Output of a DFT surrogate for known or invented materials

1. monoclinic RbC₄O₃N₂H₄I (space group P2₁/c): ML-r2SCANh εs 4.67
2. BiOCl(001) on top of BaCu₂O₂(001): ML-r2SCAN+rVV10 with HSE06 band edges VBO (BiOCl relative to BaCu₂O₂) -3.10 eV
3. amorphous Ga₂₃Ge₉Se₆₈: ML-r2SCAN+rVV10 (remark: a learned potential made the glass) energy of formation ΔEf -0.37 eV per atom
4. KCl(001) (rock salt structure)/Ir(111) interface: ML-r2SCAN+rVV10 (remark: this method failed a lab check) separation work 0.47 J/m²
5. Ba3Sr6SiGe2O15 (space group P-1), (001) surface: ML-r2SCAN surface energy 0.88 J/m²
6. SbTe₃ in bilayer form: ML-r2SCAN+rVV10 (remark: this method failed a lab check) work of adhesion (Wad) 0.400 J/m²
7. AlP/GaAs0.5625P0.4375 on GaAs(001): ML-HSE06 + spin-orbit coupling (remark: this method failed a lab check) VBO (AlP relative to GaAs₀.₅₆₂₅P₀.₄₃₇₅) -0.79 eV
8. In0.125Al0.8125Ga0.0625N/Al0.875Ga0.125N on GaN(0001): ML-HSE06 + spin-orbit coupling (remark: this method failed a lab check) VBO (In₀.₁₂₅Al₀.₈₁₂₅Ga₀.₀₆₂₅N relative to Al₀.₈₇₅Ga₀.₁₂₅N) 0.04 eV